Surrogate-model predictions

## C (space group Fd-3m), Fe migration by the vacancy mechanism, diamond-cubic, on C's site, paired with a vacancy of C, charge 0
ML-r2SCAN meta-GGA results
migration barrier: 7.92 eV

## 3C-silicon carbide (space group F-43m), interstitial Ba diffusion, charge state +2
estimated r2SCAN meta-GGA results
migration barrier: 2.27 eV